Calculated results with some random noise added

[approximate HSE06] monoclinic HfO2 (P21/c), Nb on Hf's site next to a vacancy of Hf (remark: the host may rearrange around Nb_Hf–v_Hf(+1); Nb_Hf–v_Hf can rearrange into a lower defect): transition level below conduction band (+1/-3) = 3.7 eV
[approximate HSE06] Sc2O3 (Ia-3), B migration by the interstitial mechanism, bixbyite, charge +3: migration barrier (in all three dimensions) = 2.43 eV
[approximate HSE06] monoclinic HZO (#7), Y-on-Zr substitution complexed with a La-on-Zr substitution (Y_Zr–La_Zr), alloy with ordered site occupancy: binding energy (positive if they attract) (between neutral defects) = 1.04 eV
[approximate HSE06] sinoite (disilicon dinitride oxide), Si vacancy complexed with a F-on-O substitution (V_Si–F_O) (remark: the host may rearrange around F_O–v_Si(0)): transition level above valence band (0/-1) = 2.56 eV
[approximate HSE06] C (Fd-3m), Sn on C's site next to a vacancy of C: binding energy (positive if they attract) (Fermi level at the valence band's top) = 9.2 eV
[approximate HSE06] zinc-blende gallium arsenide, Ga vacancy complexed with a C-on-As substitution (V_Ga–C_As) (remark: C_As–v_Ga can rearrange into a lower defect; v_Ga can rearrange into a lower defect): binding energy (positive if they attract) (Fermi level at the conduction band's bottom) = -1.31 eV
[approximate r²SCAN] wurtzite zinc oxide (#186), Si_i diffusion, charge state +4: migration barrier (within the (0 0 1) plane) = 2.45 eV
[approximate HSE06] zinc-blende SiGe, Ge vacancy complexed with a C-on-Si substitution (V_Ge–C_Si), alloy with ordered site occupancy (remark: C_Si–v_Ge(-1) can rearrange into a lower defect; C_Si–v_Ge(-2) can rearrange into a lower defect): transition level above valence band (-1/-2) = 1.08 eV
[approximate r²SCAN] diamond-cubic silicon (#227), Cr_i diffusion, charge state +1, unpaired electrons: 5: migration barrier (in all three dimensions) = 0.69 eV
[approximate HSE06] alpha-quartz silica (#154), Ga-on-Si substitution complexed with an Al-on-Si substitution (Ga_Si–Al_Si): binding energy (positive if they attract) (Al_Si(-1) + Ga_Si(-1) → Al_Si–Ga_Si(-2)) = -1.42 eV
[approximate HSE06] β-silicon nitride (#176), Mg-on-Si substitution complexed with a C-on-Si substitution (Mg_Si–C_Si): transition level above valence band (0/-1) = 2.2 eV
[approximate r²SCAN] In2O3 (Ia-3), Si migration by the interstitial mechanism, bixbyite, charge +4: migration barrier (in all three dimensions) = 2.64 eV
[approximate HSE06] monoclinic ZrO2 (P21/c), N on O's site next to interstitial F (remark: N_O–F_i(0) can rearrange into a lower defect; N_O–F_i can rearrange into a lower defect): transition level above valence band (0/-2) = 2.26 eV
[approximate HSE06] zinc-blende aluminum arsenide (#216), migration of the B_Al–V_Al pair, charge state -3 (remark: The lowest form's or the saddle's largest moves, in the smaller cell and then in HSE06, add up to over 0.8 Å, so HSE06's value is less sure): migration barrier (in all three dimensions) = 3.19 eV
[approximate r²SCAN] zinc-blende indium phosphide (#216), Sn_i diffusion, charge state +2: migration barrier (in all three dimensions) = 1.4 eV
[approximate HSE06] zircon-type hafnium silicate, O vacancy complexed with a Ti-on-Hf substitution (V_O–Ti_Hf): binding energy (positive if they attract) (Ti_Hf(0) + v_O(0) → Ti_Hf–v_O(0)) = -0.02 eV